Compound & Symmetry & Case & Method & Remark & Result \\
\hline
ScTiNi & Pnma & - & ML-r2SCAN & - & compression modulus 111 GPa \\
VNi2Ga/Si (001) Schottky contact, with interfacial Zn & - & - & ML-r2SCAN & - & γ_int 0.28 J m⁻² \\
amorphous Fe68Ta32 oxide & - & - & ML-r2SCAN+rVV10 & a learned potential made the glass & mass density ρm 6.41 g/cm3 \\
Hf4InGaC2 & Pmma & - & ML-r2SCAN, quasi-harmonic to first order & - & mean linear thermal expansion coefficient at 300 K from r2SCAN 7.2 10⁻⁶/K \\
TaW2N5 & Cmcm & (041) surface & an ML model of the study of adsorption in HSE06 (starting from r2SCAN's structures) & - & HSE06 adsorption energy of O -0.18 eV \\
rhombohedral BaSiF6 (11-20)/hexagonal MoS2 (0001) junction & - & - & ML-r2SCAN+rVV10 with HSE06 band edges & - & VBO (BaSiF6 relative to MoS2) -4.70 eV \\
InAl3P4 & P-43m & Zr on In's site & ML-HSE06 & further charges may be stable & (+1/0) defect level above the top of the valence band 1.52 eV \\
BaO2Sn2 & P4/nmm, no. 129 & neutral vacant Ba site (Va_Ba), Ba-rich & ML-r2SCAN & - & formation energy 4.97 eV \\